All results below come from a machine-learned surrogate that estimates what the named method would give; none is a calculation or measurement. Some random noise has been added.

Estimated interfacial work of separation for a film of Rh (001) on LiNbO<sub>3</sub> (11-20) with 8.6 magnesium atoms per square nanometre at the interface (remark: not checked against measurements) (ML-r²SCAN): 1.3 J/m^2.
The interfacial dopant segregation energy that ML-r²SCAN assigns to a single nitrogen atom replacing Si where WN meets Si (110) (remark: an idealized interface) is -3.04 eV.
For reference, the ML-HSE06 pair dissociation energy (energy needed to split the neutral pair into isolated neutral defects) for the nearest-neighbour configuration of bismuth at a site normally held by Mo and one titanium atom adsorbed on the sheet in monolayer MoTe<sub>2</sub> is 2.3 eV.
Modelling the defect in germanium made by adding interstitial sulfur to a vacancy with one Si on neighbouring lattice sites (remark: all defects neutral) with ML-HSE06, one finds that the incremental interstitial binding energy is 3.5 eV.
For a vacancy with three Bi and one Ga on neighbouring lattice sites in diamond-cubic germanium, the vacancy-dopant cluster binding energy (amount by which the neutral cluster lies below all its isolated neutral parts) expected from ML-HSE06 is about 5.4 eV.
Method: ML-HSE06; property: binding energy of the complex (isolated defects minus complex) for neutral defects; structure: a tantalum interstitial neighboring substitutional scandium on the molybdenum site (Taᵢ–Sc(Mo)) in molybdenite (MoS₂) (No. 194); value: 2.0 eV.
Q: What is the ML-r²SCAN+rVV10 relaxed separation work (lower of the values for leaving the impurity on the film or on the substrate) for Cd (0001) bonded to baddeleyite-type HfO<sub>2</sub> (001) with 1.3e15 atoms/cm² of fluorine in between (remark: this method failed a lab check: a work of adhesion's change between two substrates)? A: 1.7 J/m^2.
Estimated binding energy E_b for neutral defects (positive = bound) for the (F_O–P_O) defect complex in ceria (cerium(IV) oxide) (ML-HSE06): 2.38 eV.
Our ML-HSE06 estimate of the E_b (energy cost of separating the pair) for neutral pair from neutral constituents for a tellurium monovacancy paired with a hafnium-on-cadmium substitution in cubic cadmium telluride is about 0.5 eV.
Question: For the interface between RuAl (110) and ScB<sub>2</sub> (10-11) containing 11.9 atoms/nm² of sulfur (remark: this method has passed no lab check, and failed one on pairs that react), what is the work of separation after relaxation in ML-r²SCAN+rVV10? Answer: 2.2 J/m^2.
According to ML-HSE06, the incremental interstitial binding energy for a single boron interstitial bound to a vacancy with two S on neighbouring lattice sites in diamond cubic Si (Fd-3m) (remark: all defects neutral) equals 3.45 eV.
The ML-HSE06 prediction for the binding energy of the complex (positive if bound) for neutral pair from neutral constituents of a defect pair of substitutional Pt on the Si site and substitutional Ni on the Si site (PtSi–NiSi) in 3C-SiC is 1.2 eV.
